Al<sub>0.9375</sub>Ga<sub>0.0625</sub>As<sub>0.75</sub>Sb<sub>0.25</sub>/GaAs heterojunction on a (001) InP substrate | ML-HSE06 with spin–orbit coupling (remark: this method failed a lab check) | electron barrier from Al<sub>0.9375</sub>Ga<sub>0.0625</sub>As<sub>0.75</sub>Sb<sub>0.25</sub> into GaAs -0.48 eV
lanthanum orthoniobate in I4<sub>1</sub>/amd, La vacancy migration, ion charge: 3, path: the easiest | ML-r²SCAN on a learned potential's paths | activation barrier for hopping 1.99 eV
Sc<sub>7</sub>Ga(PO<sub>4</sub>)<sub>8</sub> in C2/m, neutral O vacancy defect, oxygen-rich environment | ML-DFT-r2SCAN | defect formation enthalpy ΔH<sub>f</sub> 4.46 eV
SrSnSi<sub>2</sub> in Cmcm | ML-DFT-r2SCAN (remark: without LO-TO splitting) | highest optical phonon frequency at Γ 355 1/cm
Mn<sub>5</sub>Al<sub>2</sub>Si<sub>3</sub> in Cmmm | ML-DFT-r2SCAN | incompressibility 120 GPa
film of tetragonal VNi<sub>3</sub> (001) on cubic NaBr (100) | ML-r²SCAN+rVV10 (remark: this method failed a lab check) | work of separation per unit area 0.67 J/m^2
iron trigallide in P4<sub>2</sub>/mnm, Si-for-Ga substitution | ML-r²SCAN with HSE06 band edges (remark: further charges may be stable) | (+1/0) thermodynamic transition level above the valence band edge 0.86 eV
glassy Zr<sub>18</sub>Sb<sub>40</sub>Se<sub>42</sub> (at.%) | ML-r²SCAN+rVV10 (remark: a learned potential made the glass) | elastic modulus 32.9 GPa
Ti<sub>2</sub>Te<sub>6</sub>P<sub>18</sub>Ru<sub>4</sub>Pt<sub>9</sub> in I-4m2 | ML-r²SCAN+rVV10 | incompressibility 147 GPa
Co<sub>2</sub>La<sub>2</sub>Cu<sub>3</sub>O<sub>10</sub> in Pm | ML-DFT-r2SCAN | G-modulus 74 GPa
crystalline NiPt on amorphous SiO2 | ML-DFT-r2SCAN (remark: a learned potential made the glass; this method failed a lab check) | effective work function 5.03 eV
glassy (In<sub>2</sub>O<sub>3</sub>)<sub>0.399</sub>(HfO<sub>2</sub>)<sub>0.392</sub>(SiO<sub>2</sub>)<sub>0.21</sub> | ML-DFT-r2SCAN (remark: a learned potential made the glass) | DC dielectric constant 15.0